Estimated by a model fitted to DFT

Calculations on the CaCl₂(110)/MoO₃(100) interface with ML-r²SCAN+rVV10 yield a work of separation of 0.34 J m-2.

Calculations on the HfB₂(101̄1)/LaMg₂(110) interface with ML-r²SCAN+rVV10 yield a work of separation of 2.8 J m-2.